Surrogate-model predictions

| Crystal | Functional | Remark | W_sep [J/m^2] |
|---|---|---|---|
| rhombohedral Bi(0001) deposited on cubic ScAl₃(100) | estimated r2SCAN+rVV10 | - | 0.82 |
| RuAl(110)/Ta-ended TaN(10−11) (tungsten carbide type) stack | estimated r2SCAN+rVV10 | this method has passed no lab check, and failed one on pairs that react | 4.5 |
| cubic Ir₃Ge₇(110) deposited on hexagonal La₁₀Si₈O₃(10-10) | estimated r2SCAN+rVV10 | - | 2.36 |
| rhombohedral RbLuO₂(0001) deposited on cubic RbF(100) | estimated r2SCAN+rVV10 | - | 0.17 |
| rhombohedral KYS₂(0001) deposited on NaCl-type TbN(100) | estimated r2SCAN+rVV10 | - | 0.24 |
| Zn(0001) on MoN(0001) (δ-MoN structure) | estimated r2SCAN+rVV10 | this method has passed no lab check, and failed one on pairs that react | 1.97 |
| P4/mbm RbAlF4(001) on P4/mmm K2PtCl4(001) | estimated r2SCAN+rVV10 | - | 0.6 |
| orthorhombic Bi₂SiO₅(110) deposited on tetragonal SrWO₄(001) | estimated r2SCAN+rVV10 | - | 0.53 |
| hexagonal Ta₂AlC(0001) deposited on orthorhombic Gd₃GaO₆(110) | estimated r2SCAN+rVV10 | this method failed a lab check: work of separation | 2.02 |
| Y(0001)/MnP-type NiSi(210) stack | estimated r2SCAN+rVV10 | this method has passed no lab check, and failed one on pairs that react | 3.32 |
| cubic Laves phase YRh₂(111) deposited on trigonal IrGe₄(0001) | estimated r2SCAN+rVV10 | - | 3.6 |
| antifluorite Ir₂P(100) deposited on cubic SrMg(100) | estimated r2SCAN+rVV10 | - | 3.68 |